Estimates from a network trained on simulations for real and hypothetical materials (not simulated directly):

ML-r²SCAN+rVV10 run on AlPPo (space group R-3m) finished: conduction-band effective mass = 0.45 m_0
an ML model of a dielectric-dependent hybrid+SOC run on junction between BiLuO3 and calcium zirconate on a (001) LaScO3 substrate (remark: this method failed a lab check) finished: conduction band lineup (second layer measured from the first layer) = 1.11 eV
ML-r2SCAN run on Nb3Cd on amorphous SiO2 (remark: a learned potential made the glass; this method failed a lab check) finished: effective work function (EWF) = 3.84 eV
ML-r2SCAN run on Sr2RuAu7 (space group P-4m2) finished: E_form = -0.37 eV/atom